Approximate values: calculated results with some random noise added.

For a complex of a N-for-O substitution and a F-for-O substitution (NO–FO) in monoclinic HfO2 (P2_1/c), the approximate hybrid DFT (HSE06) pairing energy (positive if bound) for neutral defects is 4.2 eV.
At the approximate hybrid DFT (HSE06) level, the pairing energy (positive if bound) for neutral defects for Cd on Ga's site next to a vacancy of Ga in zinc-blende GaP (F-43m) (remark: Cd_Ga–v_Ga(0) can rearrange into a lower defect; the host may rearrange around Cd_Ga–v_Ga(0); Cd_Ga–v_Ga can rearrange into a lower defect; v_Ga can rearrange into a lower defect) is 2.3 eV.
In this work, the pairing energy (positive if bound) for neutral defects for a complex of a S-for-N substitution and a S-for-N substitution (SN–SN) in cubic BN at the approximate hybrid DFT (HSE06) level is about 1.04 eV.
If approximate hybrid DFT (HSE06) is used for Sn on Si's site next to interstitial Cu in alpha-quartz SiO2 (P3221), the resulting pairing energy (positive if bound) for neutral defects is 1.72 eV.
Turning to a complex of a Hf-for-Al substitution and a C-for-N substitution (HfAl–CN) in wurtzite AlN (P6_3mc), the approximate hybrid DFT (HSE06) pairing energy (positive if bound) for neutral defects amounts to about 3.82 eV.
The predicted pairing energy (positive if bound) for neutral defects for Si on B's site next to Si on B's site in cubic BAs (F-43m), using approximate hybrid DFT (HSE06), is about 0.49 eV.
[approximate hybrid DFT (HSE06)] The pairing energy (positive if bound) for neutral defects for a complex of interstitial Cu and a substitutional B atom (Cu(i)–B(Si)) in Si-I is about 1.51 eV.
When a complex of a missing O atom and a C-for-O substitution (VO–CO) in beta-Ga2O3 (C2/m) is treated with approximate hybrid DFT (HSE06), the pairing energy (positive if bound) for neutral defects is about 0.41 eV.
The approximate hybrid DFT (HSE06) pairing energy (positive if bound) for neutral defects for a complex of interstitial H and a Nb-for-Mo substitution (H(i)–Nb(Mo)) in 2H-MoS2 (P6_3/mmc) is 1.46 eV.
The pairing energy (positive if bound) for neutral defects for a complex of a Si-for-Ga substitution and a Be-for-Ga substitution (SiGa–BeGa) in zincblende GaAs, according to approximate hybrid DFT (HSE06), is about 1.35 eV.
The pairing energy (positive if bound) for neutral defects obtained with approximate hybrid DFT (HSE06) for Al on Ge's site next to Sb on Ge's site in diamond-cubic Ge (Fd-3m) is about 0.92 eV.
In the approximate hybrid DFT (HSE06) description of a complex of a missing La atom and a F-for-O substitution (VLa–FO) in A-La2O3 (remark: the host may rearrange around F_O–v_La(0); F_O–v_La can rearrange into a lower defect; a level of F_O(0) may be missing; the host may rearrange around v_La(0)), the pairing energy (positive if bound) for neutral defects is 4.85 eV.
The approximate hybrid DFT (HSE06) value of the pairing energy (positive if bound) for neutral defects for a complex of a Sc-for-Zr substitution and a Nb-for-Zr substitution (ScZr–NbZr) in monoclinic ZrO2 (P2_1/c) is 3.37 eV.
Next is a complex of interstitial H and a missing Al atom (H(i)–v(Al)) in cubic AlAs (remark: v_Al–H_i can rearrange into a lower defect; v_Al can rearrange into a lower defect), where approximate hybrid DFT (HSE06) puts the pairing energy (positive if bound) for neutral defects at about 2.5 eV.
For reference, the approximate hybrid DFT (HSE06) pairing energy (positive if bound) for neutral defects for Zn on Sn's site next to a vacancy of O in rutile SnO2 (P42/mnm) is about 5.39 eV.
At the approximate hybrid DFT (HSE06) level, the pairing energy (positive if bound) for neutral defects for a complex of an O-for-C substitution and a Mg-for-Si substitution (OC–MgSi) in 4H-SiC is about 6.5 eV.
The approximate hybrid DFT (HSE06) result for the pairing energy (positive if bound) for neutral defects of a complex of a native N interstitial and an Al-for-Ga substitution (N(i)–Al(Ga)) in alpha-GaN is about 0.3 eV.
